A fitted model's guesses for possibly hypothetical materials (not simulated directly)

| Crystal | Space group | Case | Functional | Remark | Result |
|---|---|---|---|---|---|
| P4/nmm NaMgAs(001) on I4/mmm Bi2O2Te(103) | - | - | ML-r2SCAN+rVV10 with HSE06 band edges | - | valence-band offset (film minus the substrate) 0.2 eV |
| amorphous Si–B–Al–O (22.4 at.% Si, 8.5 at.% B, 4.6 at.% Al and 64.5 at.% O) | - | - | ML-r2SCAN with HSE06's shift | a learned potential made the glass; this method failed a lab check | predicted optical band gap E$_{g}$ from the Tauc plot 7.6 eV |
| amorphous Si48Ta40Y12 oxynitride with 36% N | - | - | an ML model of a learned potential | - | mass density 5.3 g/cm³ |
| RaPb$_{5}$S$_{6}$ | No. 12 | (101) surface plane | ML-r2SCAN+rVV10 | - | valence band maximum below the vacuum level 4.5 eV |
| W$_{7}$B$_{3}$ glass | - | - | ML-r2SCAN | a learned potential made the glass | per-atom formation energy 0.1 eV per atom |
| ZrTa2B4Bi2 | Immm | (103) surface | ML-r2SCAN | - | surface energy 1.0 J m-2 |
| Cs$_{2}$CrF$_{7}$ | No. 15 | - | ML-r2SCAN+U | - | incompressibility 18 GPa |
| Zn(0001) on SiO2(0001) (quartz structure) | - | - | ML-r2SCAN+rVV10 | this method failed a lab check | work of separation 0.3 J m-2 |